| formula | space group | system | theory | remark | (+1/0) donor level above the valence band [eV] |
|---|---|---|---|---|---|
| Pt₃Se₈Ta₂ | Pbam, orthorhombic | substitutional tungsten impurity at the tantalum site | ML-HSE06 | further charges may be stable | 0.98 |